Surrogate-model predictions

In (110) covered by PrH₂ (111) by ML-r2SCAN+rVV10 -> W_sep 1.2 J m-2
P63/mmc NiSb(10-10) on Fm-3m LaS(100) by ML-r2SCAN+rVV10 -> W_sep 1.3 J m-2
SrZnF₄ (112) covered by KPrO₂ (101̄4) by ML-r2SCAN+rVV10 -> W_sep 1 J m-2
CuGaSe₂ (101) covered by YGe₃ (010) by ML-r2SCAN+rVV10 (remark: this method failed a lab check: work of separation) -> W_sep 1.7 J m-2
ZnGeO₃ (0001) covered by TiAl (101) by ML-r2SCAN+rVV10 (remark: this method failed a lab check: work of separation) -> W_sep 1.7 J m-2
PtS₂ (0001) covered by NiMnSb (111) by ML-r2SCAN+rVV10 (remark: this method failed a lab check: work of separation) -> W_sep 1.9 J m-2
YCu₅ (112̄1) covered by WN (0001) by ML-r2SCAN+rVV10 -> W_sep 4.5 J m-2
LiZnN (100) covered by Mo₃Si (100) by ML-r2SCAN+rVV10 (remark: this method failed a lab check: work of separation) -> W_sep 3.4 J m-2
BaBiO₃ (111) covered by ThGe (100) by ML-r2SCAN+rVV10 (remark: this method failed a lab check: work of separation) -> W_sep 2.8 J m-2
Ge (110) covered by CoGe₂ (110) by ML-r2SCAN+rVV10 (remark: this method failed a lab check: work of separation) -> W_sep 2.1 J m-2
Sb₂Te₃ (0001) covered by YZn (110) by ML-r2SCAN+rVV10 (remark: this method failed a lab check: work of separation) -> W_sep 1.7 J m-2
Al₃Sc (111)/B-terminated NbB₂ (0001) interface by ML-r2SCAN+rVV10 (remark: this method has passed no lab check, and failed one on pairs that react) -> W_sep 3.1 J m-2
I-42d CuGaSe2(110) on Cmcm InI(111) by ML-r2SCAN+rVV10 -> W_sep 0.4 J m-2
ThNiSn (110) covered by TaTe₄ (100) by ML-r2SCAN+rVV10 (remark: this method failed a lab check: work of separation) -> W_sep 1.2 J m-2
tetragonal HfO₂ (101) covered by bcc W (100) by ML-r2SCAN+rVV10 (remark: this method failed a lab check: work of separation) -> W_sep 2.7 J m-2
P21/m Pt6Si5(001) on P3121 BiPO4(10-10) by ML-r2SCAN+rVV10 (remark: this method failed a lab check: work of separation) -> W_sep 1.4 J m-2
P4/nmm TaMoN(001) on R-3c CaCO3(10-14) by ML-r2SCAN+rVV10 (remark: this method failed a lab check: work of separation) -> W_sep 1 J m-2
P4/nmm LaCuOSe(101) on P-3m1 AgScSe2(0001) by ML-r2SCAN+rVV10 -> W_sep 1.3 J m-2
InN (101̄0) covered by PaAs₂ (001) by ML-r2SCAN+rVV10 (remark: this method failed a lab check: work of separation) -> W_sep 1.8 J m-2
Im-3m Na(110) on I-42d AgInS2(101) by ML-r2SCAN+rVV10 (remark: this method failed a lab check: work of separation) -> W_sep 1.5 J m-2
LaYO₃ (001) covered by Ti₄O₅ (101) by ML-r2SCAN+rVV10 (remark: this method failed a lab check: work of separation) -> W_sep 2.1 J m-2
SnO₂ (100) covered by Ba₂NF (0001) by ML-r2SCAN+rVV10 -> W_sep 1.3 J m-2
Rb₂PtC₂ (101̄0) covered by Ta₃AlC₂ (0001) by ML-r2SCAN+rVV10 (remark: this method failed a lab check: work of separation) -> W_sep 0.6 J m-2
MgSiAs₂ (110) covered by Cu₃Ge (001) by ML-r2SCAN+rVV10 (remark: this method failed a lab check: work of separation) -> W_sep 1.4 J m-2